Approximate values from a learned model for possibly hypothetical materials (not calculations).

[ML-HSE06] AgSr3OsO6 (silver strontium osmium oxide) (C2): predicted bandgap energy = 2.46 eV
[ML-G0W0 with spin-orbit coupling] Cs2Si2Se5 (C2/c): predicted bandgap energy = 4.39 eV
[ML-HSE06] ordered K0.75Na0.25Au (P-3m1): predicted bandgap energy = 0.00 eV
[ML-HSE06] GaTa3O9 (gallium tantalum oxide) (C2/c): predicted bandgap energy = 5.63 eV
[ML-QSGW] C6O2Bi4 (P21/c): predicted bandgap energy = 1.83 eV
[ML-HSE06+D3] PdSn2S6 (palladium tin sulfide) (P-31m): predicted bandgap energy = 1.56 eV
[ML-HSE06] CsTiF3 (cesium titanium fluoride) (Cmcm): predicted bandgap energy = 2.38 eV
[ML-HSE06] KNaPbF6 (P-31c): predicted bandgap energy = 5.90 eV
[ML-HSE06] NaMgN (P63/mmc): predicted bandgap energy = 1.75 eV
[ML-G0W0 with spin-orbit coupling] gallium(I) bromide (GaBr) (F-43m): predicted bandgap energy = 3.03 eV
[ML-HSE06] KNpI6 (potassium neptunium iodide) (C2/m): predicted bandgap energy = 0.78 eV
[ML-HSE06] H17PtC20N5Cl6 (P1): predicted bandgap energy = 2.42 eV
[ML-HSE06] VBP2 (R3m): predicted bandgap energy = 0.25 eV
[ML-HSE06] Be2As2O7 (C2/m): predicted bandgap energy = 5.36 eV
[ML-HSE06] C18H10Cd2N4O12 (C2/m): predicted bandgap energy = 3.63 eV
[ML-DD-r²SCANH with spin-orbit coupling] Be2O(OH)2 (P-3m1): predicted bandgap energy = 9.81 eV